Estimated by a model fitted to DFT

bixbyite diindium trioxide (space group Ia-3), Na-As pair (Na(i)–As(O))
functional: ML-estimated HSE06 hybrid DFT
E_bind for As(O) (q = -1) + Na(i) (q = +1) ⇌ (As(O)–Na(i)) (q = 0) (positive if bound): 0.58 eV